ML-r2SCAN predicts that a dilute Si solute in Pt [Fm-3m] has an enthalpy of solution from the pure element of -1.4 eV.
ML-RPBE predicts that BaRhPb (21-30) [No. 189] has a ΔE_ads(CO) at the RPBE level of -1.9 eV.
ML-r2SCAN gives CaBAsO5 (111) [No. 14] (from the bulk band edges) a VBM depth below vacuum of 7.6 eV.
ML-r2SCAN predicts that Ba6SnSbN2 [No. 187] has a bulk modulus B of 32 GPa.